Machine-learning estimates, not calculations

Q: What does ML-estimated HSE06 give for a substitutional N impurity at the O site complexed with a substitutional Ta impurity at the Al site (NO–TaAl) in alpha-alumina [R-3c, no. 167]?
A: The binding energy of the complex for EF = Ev + Eg/2 (positive if bound) is 1.96 eV.

Q: What does ML-predicted HSE06 give for migration of the Ge interstitial in calcium fluoride (CaF2) [Fm-3m, no. 225] (fluorite-type, 2+ charge state)?
A: The migration barrier is 1.75 eV.

Q: What does ML-estimated HSE06 give for a substitutional Si impurity at the O site complexed with a substitutional Y impurity at the Ge site (SiO–YGe) in rutile germanium dioxide?
A: The binding energy of the complex for Si_O• + Y_Ge′ ⇌ (Si_O–Y_Ge)× (positive if bound) is 1.05 eV.

Q: What does estimated HSE06 give for a substitutional Cl impurity at the C site complexed with N at an interstitial site (Cl_C–N_i) in 4H-silicon carbide (remark: shallow levels aren't counted)?
A: The (0/−1) defect level above the top of the valence band is 2.93 eV.

Task: estimate the surrogate HSE06 result for substitutional Se complexed with vanadium at an interstitial site in diamond (carbon).
Answer: binding energy of the complex for Se_C• + vanadium_i• ⇌ (Se_C–vanadium_i)•• (positive if bound) 0.46 eV

Q: What does ML-HSE06 give for a substitutional Sr impurity at the Ga site complexed with a substitutional Sr impurity at the Ga site (SrGa–SrGa) in monoclinic gallium oxide?
A: The binding energy of the complex for Sr_Ga′ + Sr_Ga′ ⇌ (Sr_Ga–Sr_Ga)′′ (positive if bound) is -0.28 eV.

Task: estimate the estimated HSE06 result for a substitutional Br impurity at the N site complexed with a substitutional P impurity at the B site (BrN–PB) in hexagonal boron nitride.
Answer: binding energy of the complex for neutral defects (positive if bound) 2.45 eV

Q: What does estimated HSE06 give for a substitutional B impurity at the Si site complexed with a substitutional N impurity at the Si site (BSi–NSi) in zinc-blende Si0.5Ge0.5 (an ordered alloy) (remark: shallow levels aren't counted)?
A: The (0/−1) defect level below the bottom of the conduction band is 0.45 eV.

Q: What does ML-HSE06 give for a substitutional Y impurity at the Hf site complexed with a Hf vacancy (YHf–VHf) in monoclinic hafnium oxide [P21/c, no. 14] (remark: shallow levels aren't counted)?
A: The (−3/−5) defect level below the bottom of the conduction band is 3.27 eV.

Task: estimate the ML-HSE06 result for substitutional Bi complexed with substitutional Mn (BiSi–MnSi) in diamond cubic silicon [Fd-3m, no. 227] (remark: shallow levels aren't counted).
Answer: (+2/+1) defect level above the top of the valence band 0.1 eV

Task: estimate the ML-estimated HSE06 result for a substitutional Mn impurity at the Ga site complexed with a substitutional Mo impurity at the Ga site (MnGa–MoGa) in wurtzite gallium nitride [P63mc, no. 186].
Answer: binding energy of the complex for Mn_Ga′ + Mo_Ga× ⇌ (Mn_Ga–Mo_Ga)′ (positive if bound) 0.38 eV

Q: What does ML-predicted HSE06 give for a substitutional Mg impurity at the Si site complexed with Na at an interstitial site (Mg_Si–Na_i) in β-silicon nitride [P63/m, no. 176]?
A: The binding energy of the complex for Mg_Si′′ + Na_i• ⇌ (Mg_Si–Na_i)′ (positive if bound) is 1.58 eV.